Estimates from a network trained on simulations for possibly hypothetical materials (not calculations)

[ML-PBEsol] Sc4YSbP4 [No. 87]: shear modulus G = 57 GPa
[ML-r2SCAN] BaSr electrode on a-Al2O3, interfacial oxygen 7 nm⁻² (remark: a learned potential made the glass): unrelaxed work of separation = 2.46 J/m2
[ML-r²SCAN with HSE06 band edges] YIr on diamond(110) (remark: this method failed a lab check): electron Schottky barrier = 4.26 eV
[ML-RPBE] Ni2B7(010) surface [No. 63]: DFT-RPBE adsorption energy E_ads of H = -0.45 eV
[ML-r2SCAN] amorphous Si54Al29Ta17 oxynitride with 10% N (remark: a learned potential made the glass): estimated band gap Eg including band-tail states = 3.16 eV
[ML-r²SCAN+rVV10] Cd4AsPBr2 [No. 10]: estimated band gap Eg = 1.03 eV
[ML-r2SCAN] crystalline Co3Ir electrode on a-ZrO2, interfacial oxygen 7 nm⁻² (remark: a learned potential made the glass): unrelaxed work of separation = 2.14 J/m2
[ML-r²SCAN+D4] Bi4Te5Se [No. 8]: incompressibility = 26.2 GPa
[ML-r²SCAN+U+rVV10] VS2F5 [P1]: estimated band gap Eg = 0.50 eV
[ML-r2SCAN] RbMgPO4 (rubidium magnesium phosphate) [No. 62]: average electron effective mass = 0.49 m_e
[ML-RPBE] Ti2SrC3(011) surface [No. 71]: DFT-RPBE adsorption energy E_ads of N = -0.85 eV
[ML-r²SCAN and r²SCAN+rVV10] CGeS4 [No. 12]: ion-clamped dielectric constant = 5.79
[ML-r2SCAN] SnGaKO3 [No. 12]: incompressibility = 43.9 GPa
[ML-HSE06 with spin–orbit coupling] junction between Si1−xGex (x = 0.5) and InAs0.4375P0.4375Sb0.125 on Si0.5Ge0.5(001) (remark: this method failed a lab check): Ec(second layer) - Ec(first layer) = -0.26 eV
[ML-G0W0 with spin-orbit coupling] IrMg3O6 [No. 148]: estimated band gap Eg = 1.98 eV
[ML-r2SCAN] a-Si0.71Ti0.23La0.06O1.199N0.514 (remark: a learned potential made the glass): energy of formation (E_form) = -2.37 eV/atom
[ML-r²SCAN+rVV10 with HSE06 band edges] AgLaSrSe2S [No. 63], C atom occupying a S lattice site (remark: further charges may be stable): (0/-) acceptor level above the valence band = 1.18 eV
[ML-r²SCAN+rVV10] a-Sb45Te11Se44 (at.%) (remark: a learned potential made the glass): mass density = 5.43 g cm⁻³
[ML-r²SCAN+U] Cs4FeIrO6 [C2]: estimated band gap Eg = 0.60 eV
[ML-r²SCAN with HSE06 band edges] SrZn2S3 [Fdd2], N on S's site, in the growth that favours it most (remark: further charges may be stable): defect formation enthalpy with the Fermi energy at midgap = 1.97 eV
[ML-r2SCAN] HgP2 [P43212], (102) surface, from the bulk band edges: IP = 5.30 eV
[ML-r2SCAN] crystalline MoTaC2 electrode on a-SiO2 (remark: a learned potential made the glass): unrelaxed work of separation = 0.76 J/m2
[ML-r²SCAN+rVV10] a-(SiO2)0.78(TiO2)0.22 (remark: a learned potential made the glass): mass density = 2.42 g cm⁻³
[ML-r2SCAN] Ca4SrP8 [No. 12]: incompressibility = 55 GPa
[ML-r²SCAN+rVV10] a-(SiO2)0.566(Y2O3)0.243(Al2O3)0.072(GeO2)0.118 (remark: a learned potential made the glass): formation energy relative to the pure elements = -3.21 eV/atom
[ML-r²SCAN+rVV10] F-43m TiPtGe(110) on Ia-3 La2O3(110) (remark: this method failed a lab check): ideal work of separation (W_sep) = 2.09 J/m2
[ML-r2SCAN] In2ScLa3O9 [No. 165] (remark: without LO-TO splitting): ω_max(Γ) = 667 cm-1
[ML-r²SCAN+rVV10] a-(SnO2)0.534(SiO2)0.325(ZrO2)0.094(In2O3)0.047 (remark: a learned potential made the glass): mass density = 5.13 g cm⁻³
[ML-HSE06] Ge2SiS6 [No. 84]: estimated band gap Eg = 3.05 eV
[ML-r2SCAN] Ga2Ir3Ho [No. 191]: plasma energy = 5.30 eV
[ML-r²SCAN+rVV10] Ga4Tl9PrSi2Te16 [No. 87], Pr_Tl–Tl_Pr double antisite, charge: 0: energy required to interchange two atoms on nearby lattice sites = 0.75 eV
[an ML model of a dielectric-dependent hybrid with spin–orbit coupling] junction between NaTaxNb1−xO3 (x = 0.25) and KTaO3 on AgNbO3(001) (remark: this method failed a lab check): Ec(second layer) - Ec(first layer) = 0.19 eV